# A fitted model's guesses for materials that may not exist

When Cd2P2Te6 in C2/m, No. 12 is calculated with ML-r2SCAN and r2SCAN+rVV10, the static dielectric constant is 17. When BaSrPtO3 in Pmc21, No. 26 is calculated with ML-DFT (r2SCAN), the static dielectric constant is 15. We ran ML-DFT (r2SCAN) on TlIr(PO4)2 in C2/m, No. 12 and found that its static dielectric constant is 14. We ran ML-r2SCAN and r2SCAN+rVV10 on Cs6Na2Mo2Se3S8 in Cm, No. 8 and found that its static dielectric constant is 6.5. We ran ML-DFT (r2SCAN) on Ba3V2S8 in C2/c, No. 15 and found that its static dielectric constant is 14. When Zr3TiAl2O12 in Ima2, No. 46 is calculated with ML-r2SCAN and r2SCAN+rVV10, the static dielectric constant is 20. We ran ML-DFT (r2SCAN) on Li4PCl in Pmmm, No. 47 and found that its static dielectric constant is 12. We ran ML-r2SCAN and HSE06 on NaSr3BiO6 in C2221, No. 20 and found that its static dielectric constant is 13. We ran ML-DFT (r2SCAN) on Al32O47 in P1, No. 1 and found that its static dielectric constant is 9. We ran ML-r2SCAN+U, with HSE06's ε∞ on Li4Ni3Mn(PO4)4 in Pm, No. 6 and found that its static dielectric constant is 8. When SrNdCrRuO6 in P21, No. 4 is calculated with ML-r2SCAN, with HSE06's ε∞, the static dielectric constant is 20. We ran ML-DFT (r2SCAN) on Sr2NpO5 in C2/c and found that its static dielectric constant is 13.